Task: estimate the ML-r²SCAN result for the Sn–Sc antisite pair in Sc₃Sn₂O in Pmmm (charge: 0).
Answer: close anti-site pair energy 3.48 eV

Task: estimate the ML-r²SCAN result for HfSc₅Ga₆ in Immm.
Answer: predicted band gap E_g 0.00 eV

Q: What does ML-r²SCAN give for PbSnTe₂ in Pcca?
A: The static k value is 71.

Q: What does ML-r²SCAN+rVV10 give for AgMg(110)/GeO₂(100) (rutile type) (remark: this method failed a lab check)?
A: The interfacial work of separation is 1.55 J/m².

Q: What does ML-r²SCAN give for CuIn₄ in P4/mmm?
A: The elastic shear modulus is 11.5 GPa.

Task: estimate the ML-r²SCAN+rVV10 with HSE06 band edges result for Pa-3 CuS2(100) on P42/nmc HfO2(001) (remark: this method failed a lab check).
Answer: electron injection barrier 3.07 eV

Q: What does ML-r²SCAN give for NdP₅Pb₁₄O₃₅ in P2/m?
A: The E_f is -1.87 eV/atom.

Task: estimate the ML-r²SCAN result for Pd3B on BeTe(110).
Answer: interfacial energy per unit area (γ_int) 0.66 J/m²

Task: estimate the ML-r²SCAN with HSE06 band edges result for a vacant oxygen site in Sr₆HfO₈ in Fm3̄m (at the defect's most favorable μ limit) (remark: further charges may be stable).
Answer: E_form (E_F at midgap) -0.65 eV

Q: What does ML-r²SCAN+rVV10 give for 79HfO₂-16SnO₂-5WO₃ glass (mol%) (remark: a learned potential made the glass)?
A: The formation energy per atom is -3.30 eV/atom.

Task: estimate the ML-r²SCAN+rVV10 result for two-layer AcAgP₂Se₆ (remark: this method failed a lab check).
Answer: work of adhesion 0.264 J/m²

Q: What does ML-r²SCAN+rVV10 give for AlTlPbSeO₅ in P1̄?
A: The elastic shear modulus is 17.0 GPa.

Q: What does ML-r²SCAN give for YIn in Pm3̄m?
A: The predicted band gap E_g is 0.00 eV.

Task: estimate the ML-r²SCAN+rVV10 result for 58.2Al₂O₃–24.6BaO–5.7La₂O₃–11.5TiO₂ glass (mol%) (remark: a learned potential made the glass).
Answer: dens. 3.83 g/cm^3

Q: What does ML-r²SCAN give for CaZn₂ in Imma?
A: The direction-averaged coefficient of linear thermal expansion (CLTE) at 300 K is 20.5 ×10⁻⁶ K⁻¹.

Q: What does ML-r²SCAN give for a dilute Ge dopant in La in P6₃/mmc?
A: The ΔH_sol (elemental solute reference) is -1.39 eV.